All values below are estimates from a machine-learned model of what the named method would give, not calculations or measurements. Some random noise has been added.

Note on substitutional germanium at the interface that Si(100) forms with Hf₃Ge₂ (remark: an idealized interface): interfacial segregation energy with estimated DFT (r2SCAN) is about 0.0 eV.
The estimated hybrid DFT (HSE06) data give the interstitial trapping energy for a monovacancy with three Bi substituted in its first shell in silicon-I with gold at an interstitial site attached (remark: all defects neutral) as 2.1 eV.
With the estimated DFT (r2SCAN) functional, the segregation energy (energy change on moving the dopant from inside the semiconductor to its most stable interface site) for the Y₂O₃/SiGe(100) interface with one molybdenum atom in an interstitial position (remark: an idealized interface; a learned potential made the glass) works out to -0.34 eV.
Question: For the first-neighbour pair formed by a single tantalum adatom and an added hafnium atom on top of the layer in single-layer WS₂, what is the neutral binding energy (referenced to the two isolated neutral defects, positive if pairing is favoured) in estimated hybrid DFT (HSE06)? Answer: about 2.5 eV.
Evaluating the minimum segregation energy (interface minus semiconductor interior, at the most favourable site) for an interstitial zinc atom at the interface of Sr₅Ge₃ on Si(110) (remark: an idealized interface) with estimated DFT (r2SCAN) gives -2.2 eV.
Method: estimated hybrid DFT (HSE06); property: trapping energy (energy released when the neutral cluster binds one more neutral interstitial); structure: the tungsten interstitial held at the BiV complex in diamond cubic Si; value: 2.9 eV.
At the estimated hybrid DFT (HSE06) level, the binding energy (positive if they attract) (between neutral defects) for a pair made of a Ni dopant on a Hf site and a Hf self-interstitial in o-hafnium(IV) oxide (Pca2₁) is about 8.91 eV.
Q: What is the estimated DFT (r2SCAN) relaxed interfacial work of separation for an overlayer of In(101) on Al-terminated LiAlO₂(101) with 0.56 ML of phosphorus at the buried interface (remark: not checked against measurements)? A: 1.07 J m⁻².
For zinc substituting for Si at the Ca/Si(100) interface (remark: an idealized interface), we find the estimated DFT (r2SCAN) segregation energy per atom (most stable interface position minus a position inside the semiconductor) to be -2.31 eV.
For a system consisting of the antimony-on-Si substitution at the junction of In₀.₉P₀.₁O₁.₆ and Si(100) (remark: an idealized interface; a learned potential made the glass), the estimated DFT (r2SCAN) interfacial segregation energy (energy at the preferred interface site, taking the semiconductor interior as zero) is about -0.83 eV.
Turning to interstitial Cu adjacent to Pt replacing B (Cu_i–Pt_B) in hexagonal BN, the estimated hybrid DFT (HSE06) complex binding energy (positive means attraction) for neutral defects amounts to about 2.5 eV.
Within estimated hybrid DFT (HSE06), the binding energy of the complex (energy released on pairing) for neutral pair from neutral constituents for Y on B's site next to interstitial Cu in h-BN (P63/mmc) comes to 2.19 eV.
We consider AuGa (relaxed from COD 9008926) on Ge(110) with carbon occupying one Ge site at the interface (remark: an idealized interface), for which the estimated DFT (r2SCAN) dopant segregation energy is about -0.3 eV.
For an As–Cu defect pair (As(O)–Cu(i)) in monoclinic Ga2O3, estimated hybrid DFT (HSE06) gives the association energy (> 0 is attractive) for neutral pair from neutral constituents as 1.8 eV.
We consider the B_{i}–Au_{Zr} center in baddeleyite (ZrO2), for which the estimated hybrid DFT (HSE06) binding energy E_b (neutral pair from neutral constituents, > 0 is attractive) is 5.0 eV.
Note on the Ta(110)/Nb₂O₅(111) junction incorporating silicon at 0.62 monolayer coverage (remark: this method failed a lab check: a work of adhesion's change between two substrates): relaxed separation work (lower of the values for leaving the impurity on the film or on the substrate) with estimated r2SCAN+rVV10 is 1.1 J m⁻².
Property: bulk-to-interface transfer energy (dopant energy at the best interface site minus that in the semiconductor); system: one aluminum atom in an interstitial position at the buried interface of YGe-covered Si(100) (remark: an idealized interface); estimated DFT (r2SCAN) value: about -2.0 eV.
The estimated hybrid DFT (HSE06) functional places the trapping energy (energy released when the neutral cluster binds one more neutral interstitial) for the defect in diamond-cubic Ge (Fd-3m) made by adding interstitial lithium to a vacancy with four Ga on neighbouring lattice sites at 0.99 eV.
